1. orthorhombic BaTiO3(010)/α-SnWO4(010) stack: ML-r2SCAN+rVV10 with HSE06 band edges conduction offset (film less substrate) 0.02 eV
2. hexagonal CdS(11-20)/rhombohedral RbSmO2(10-11) stack, coincidence cell 2: ML-r2SCAN+rVV10 with HSE06 band edges (remark: 4f levels left out) conduction offset (film less substrate) -2.55 eV
3. cubic CeO2(111)/rhombohedral Ba3As2O8(01-15) stack: ML-r2SCAN+rVV10 with HSE06 band edges conduction offset (film less substrate) -2.12 eV
4. tetragonal ZnGeAs2(110)/orthorhombic HfGeTe4(010) stack: ML-r2SCAN+rVV10 with HSE06 band edges conduction offset (film less substrate) 0.26 eV
5. CaFe2O4-type SrY2O4(001)/cubic ZnS(100) stack, coincidence cell 2: ML-r2SCAN+rVV10 with HSE06 band edges conduction offset (film less substrate) 0.72 eV
6. Pn-3m SiC2N4(111) on P63mc GaN(10-10): ML-r2SCAN+rVV10 with HSE06 band edges conduction offset (film less substrate) 1.92 eV
7. cubic BaF2(110)/cubic SnF3(110) stack: ML-r2SCAN+rVV10 with HSE06 band edges conduction offset (film less substrate) 2.52 eV
8. Fm-3m NaF(100) on Pnma SrCO3(101): ML-r2SCAN+rVV10 with HSE06 band edges conduction offset (film less substrate) 0.59 eV
9. rhombohedral ZnGeO3(0001)/perovskite LaRhO3(100) stack: ML-r2SCAN+rVV10 with HSE06 band edges conduction offset (film less substrate) 0.02 eV
10. cubic NaCl(100)/tetragonal PtS(110) stack: ML-r2SCAN+rVV10 with HSE06 band edges conduction offset (film less substrate) 2.08 eV
11. orthorhombic Ca2Si(011)/orthorhombic CsCuO(100) stack: ML-r2SCAN+rVV10 with HSE06 band edges conduction offset (film less substrate) 0.27 eV
12. cubic SnTe(100)/RhN(0001) (P6_3/mmc) stack: ML-r2SCAN+rVV10 with HSE06 band edges conduction offset (film less substrate) -0.49 eV
13. cubic GaN(110)/cubic LaN(100) stack: ML-r2SCAN+rVV10 with HSE06 band edges conduction offset (film less substrate) 1.56 eV
14. rhombohedral RbNdSe2(0001)/rhombohedral RbTbSe2(10-11) stack: ML-r2SCAN+rVV10 with HSE06 band edges (remark: 4f levels left out) conduction offset (film less substrate) 1.31 eV
15. half-Heusler HoNiSb(110)/cubic BAs(110) stack: ML-r2SCAN+rVV10 with HSE06 band edges (remark: 4f levels left out) conduction offset (film less substrate) -1.20 eV
16. cubic Sc4C3(110)/monoclinic Ag2SiS3(001) stack: ML-r2SCAN+rVV10 with HSE06 band edges conduction offset (film less substrate) 0.46 eV
17. pyrochlore La2Zr2O7(110)/rhombohedral RbLaS2(10-14) stack: ML-r2SCAN+rVV10 with HSE06 band edges conduction offset (film less substrate) 0.63 eV
18. cubic SrZrO3(110)/orthorhombic PdSe2(001) stack: ML-r2SCAN+rVV10 with HSE06 band edges conduction offset (film less substrate) 2.33 eV
19. orthorhombic Sb2S3(100)/TiSi2-type RuAl2(101) stack: ML-r2SCAN+rVV10 with HSE06 band edges conduction offset (film less substrate) -0.15 eV
20. orthorhombic AlInN2(010) [wurtzite (10-10)]/cubic RbH(100) stack, coincidence cell 3: ML-r2SCAN+rVV10 with HSE06 band edges conduction offset (film less substrate) -0.19 eV
21. hexagonal CdSe(10-10)/trigonal MgO2H2(0001) stack: ML-r2SCAN+rVV10 with HSE06 band edges conduction offset (film less substrate) -5.05 eV
22. cubic CeO2(110)/cubic KZnF3(100) stack, coincidence cell 3: ML-r2SCAN+rVV10 with HSE06 band edges conduction offset (film less substrate) -1.97 eV
23. SiO2(101) (I-42d)/monoclinic V2O5(001) stack: ML-r2SCAN+rVV10 with HSE06 band edges conduction offset (film less substrate) 4.46 eV
24. P-3m1 La2O2S(0001) on Fm-3m Mg2Sn(111): ML-r2SCAN+rVV10 with HSE06 band edges conduction offset (film less substrate) 0.61 eV
25. orthorhombic KNbO3(100)/rock-salt NaI(100) stack: ML-r2SCAN+rVV10 with HSE06 band edges conduction offset (film less substrate) -2.85 eV
26. monoclinic PrCuS2(110)/tetragonal CuGaS2(110) stack, coincidence cell 2: ML-r2SCAN+rVV10 with HSE06 band edges (remark: 4f levels left out) conduction offset (film less substrate) -0.19 eV
27. monoclinic LuNbO4(110)/cubic GaAs(111)B stack: ML-r2SCAN+rVV10 with HSE06 band edges conduction offset (film less substrate) 0.46 eV
28. rhombohedral BaTiO3(11-20)/α-BaCu2S2(100) stack: ML-r2SCAN+rVV10 with HSE06 band edges conduction offset (film less substrate) -1.10 eV
29. Fm-3m RbBr(100) on Cccm SrGa2Te4(010): ML-r2SCAN+rVV10 with HSE06 band edges conduction offset (film less substrate) 1.61 eV
30. cubic Li2S(111)/orthorhombic AgCu2PS4(010) stack: ML-r2SCAN+rVV10 with HSE06 band edges conduction offset (film less substrate) 2.19 eV
31. orthorhombic TlI(010)/hexagonal MoSe2(0001) stack: ML-r2SCAN+rVV10 with HSE06 band edges conduction offset (film less substrate) 0.86 eV
32. triclinic Nb2Se9(010)/zircon-type HfSiO4(101) stack: ML-r2SCAN+rVV10 with HSE06 band edges conduction offset (film less substrate) -4.05 eV